Estimated by a model fitted to DFT

According to ML-predicted r²SCAN, interstitial vanadium diffusion in zinc-blende gallium antimonide in F-43m, cubic (1+ charge state) has a migration barrier of 0.9 eV.
At the ML-estimated HSE06 level, Si in interstitial configuration in charge state +4 in YOF in R-3m (rhombohedral) shows a hopping barrier for long-range diffusion of 2.03 eV.
At the estimated r2SCAN level, Pt(i) in charge state 0 in zircon, ZrSiO4 shows an activation energy for migration of 0.63 eV.
According to ML-predicted r2SCAN, Ru(i)^+2 in zinc-blende AlAs has a hopping barrier for long-range diffusion of 1.47 eV.
At the ML-r2SCAN level, S on the O site paired with a O vacancy in charge state +2 in bixbyite Y2O3 shows a migration enthalpy of 1.88 eV.
According to ML-predicted HSE06, S on interstitial sites carrying total charge +2 in zinc-blende CdTe has a long-range migration barrier of 0.79 eV.
At the ML-estimated HSE06 level, migration of interstitial Hf in BAs in F-43m (zinc-blende, charge +1) shows a hopping barrier for long-range diffusion of 2.96 eV.
According to estimated r2SCAN, Mn_Si bound to a nearest-neighbour Si vacancy [+2] in SiC (3C) has a rate-limiting migration barrier of 5.55 eV.
At the surrogate r2SCAN level, O-site S with an adjacent O vacancy [-2] in HfSiO4 in I41/amd (zircon-type) shows a migration barrier of 4.44 eV.
At the ML-estimated HSE06 level, migration of interstitial chlorine in MgO in Fm-3m (rock-salt, charge +3) shows a migration barrier of 1.91 eV.
According to estimated r2SCAN, Al in interstitial configuration [+1] in GeO2 (rutile) has a migration barrier of 1.82 eV.
According to surrogate r2SCAN, Cu atom at an interstitial site carrying total charge +1 in WSe2 in P63/mmc (bulk 2H) has a diffusion barrier of 0.54 eV.
At the ML-r2SCAN level, Sc(i)^+1 in Si2N2O (orthorhombic) shows a migration barrier of 0.78 eV.
According to ML-r2SCAN, interstitial Zr atoms, q = +4 in GaN (wurtzite) has a migration barrier of 1.71 eV.
According to ML-r2SCAN, Mo in interstitial configuration, q = +2 in Sc2O3 in Ia-3 (bixbyite) has a hopping barrier for long-range diffusion of 2.01 eV.
At the ML-estimated r2SCAN level, vacancy-mediated Hf_Zn (V_Zn partner) carrying total charge -2 in ZnSe (zinc-blende) shows a migration barrier of 1.66 eV.